# Estimates from a network trained on simulations for possibly hypothetical materials (not first-principles results)

When Fm-3m NbN(100) on P63mc MoN(11-20) is calculated with ML-r2SCAN+rVV10 (remark: this method failed a lab check), the work of separation is 3.8 J/m². We ran ML-r2SCAN with HSE06 band edges on a V_O center in Ra2Nb2O7 [Cmc21, No. 36] (under the most favorable growth conditions for the defect) (remark: further charges may be stable) and found that its defect formation enthalpy with the Fermi energy at midgap is -1.8 eV. When chalcopyrite CuAlTe2(110) contacted by CsCl-type TmTl(110) is calculated with ML-r2SCAN+rVV10 with HSE06 band edges (remark: this method failed a lab check; 4f levels left out), the Schottky barrier to the conduction band is 1.1 eV. We ran ML-DFT-r2SCAN on Sn25Ru3Pt2 [C2, No. 5] and found that its plasma frequency ωp is 2.1 eV. We ran an ML model of a learned potential on amorphous Si63Sr32Ta5 oxynitride with 30% N and found that its density is 3.6 g/cm3. We ran ML-r2SCAN+U+rVV10 and HSE06 on Cs3W2Br9 [P63/mmc, No. 194] and found that its static k value is 5.6. When Ga3O3P [Pm] is calculated with ML-DFT-r2SCAN, the effective mass (holes) is 1.2 m0. When SrThSc5Cd5 [P-3m1, No. 164] is calculated with ML-DFT-r2SCAN, the enthalpy of formation is -0.2 eV atom⁻¹. We ran ML-DFT-PBEsol on the (112) face of Zr2IrNiSb2 [P-4m2, No. 115] and found that its surface formation energy is 1.6 J/m². We ran ML-DFT-HSE06 on the (201) face of Ag2GeTeS2 [Cc, No. 9] (from the bulk band edges) and found that its ionisation energy is 5.8 eV. We ran ML-DFT-r2SCAN on AuAsSe [P21/c, No. 14] (calculated at 300 K) and found that its lattice thermal conductivity without isotope scattering is 7 W m⁻¹ K⁻¹. When Ni3Al2Te2 [R-3m] is calculated with ML-r2SCAN+rVV10, the enthalpy of formation is -0.4 eV atom⁻¹. When the (01-11) face of Mg3YPt2 [P-3m1, No. 164] is calculated with ML-DFT-r2SCAN, the surface formation energy is 1.1 J/m². When the (112) face of Pt6Sn5 [C2/c, No. 15] is calculated with ML-DFT-r2SCAN, the O adsorption energy (r2SCAN) is 1.1 eV. We ran ML-DFT-r2SCAN on a RhBi/BP(001) stack and found that its energy per unit interface area is 0.7 J/m². We ran ML-r2SCAN+rVV10 on CaSn2Sb [P4/mmm] and found that its plasma frequency ωp is 7.1 eV.